ML estimates (not first-principles results).

[ML-r²SCAN+rVV10] Tl(0001)/YOF(0001) (remark: this method failed a lab check): work of interfacial separation per unit area = 0.32 J m-2